Estimates, from a fitted model

For each compound: ML-estimated bulk modulus B [GPa]; ML-estimated hardness [GPa]
FeBi3 is 51, 1.54
VAg2NO6 (C2/m, monoclinic) is 42.4, 1.56
Al6As is 75, 3.43
LuB6 is 174, 25.0
Pt0.8924Ba0.0776S2 is 52, 3.44
Ca0.48La0.52MnO3 is 158, 9.8
Y1.92Ga0.08Ir2O7 is 202, 12.7
Ga0.95B0.05As is 78, 7.0